Estimated by a model fitted to DFT

| Formula | Space group | System | Functional | Remark | Result |
|---|---|---|---|---|---|
| baddeleyite-type HfO2 | - | substitutional tungsten on the hafnium sublattice paired with a lithium interstitial | ML-predicted HSE06 | shallow levels aren't counted | transition level below conduction band (0/-2) 0.55 eV |
| Ge | Fd-3m | vacancy-mediated Si_Ge (V_Ge partner), q = -2, diamond-cubic | estimated r2SCAN | - | rate-limiting migration barrier 1.13 eV |
| bixbyite In2O3 | Ia-3 | nearest-neighbor pair of an extra, interstitial O atom and a Mg_In substitution | ML-predicted HSE06 | shallow levels aren't counted | ε(+2/+1) referenced to the valence band edge 0.23 eV |
| bixbyite Sc2O3 | - | mobile interstitial Sb with charge +5 | estimated r2SCAN | - | migration barrier 2.43 eV |
| LiTaO3 | R3c | interstitial Ru in charge state +1, rhombohedral | ML-estimated r2SCAN | - | energy barrier for diffusion (excluding formation) 1.94 eV |
| 3C-SiC | - | Ga atom occupying a Si site beside C replacing a Si atom | surrogate HSE06 | - | binding energy for E_F pinned at the valence band's top 0.25 eV |
| GeO2 | - | diffusing S interstitials in the 0 charge state, rutile | surrogate r2SCAN | - | migration enthalpy 0.8 eV |
| bixbyite Y2O3 | - | first-neighbour pair formed by the H_i defect and an extra Ni atom between lattice sites | ML-HSE06 | shallow levels aren't counted | ε(0/-1) − E_V 3.65 eV |